formula  functional  remark  hole barrier from the first layer into the second [eV]
Sn₀.₀₆₂₅Ge₀.₉₃₇₅/In₀.₅₆₂₅Al₀.₁₈₇₅Ga₀.₂₅As heterostructure (substrate: Ge(110))  ML-HSE06 + SOC  this method failed a lab check  0.6
In0.625Al0.0625Ga0.3125As/GaAs0.4375Sb0.5625 on InP(001)  ML-HSE06 + SOC  this method failed a lab check  -0.4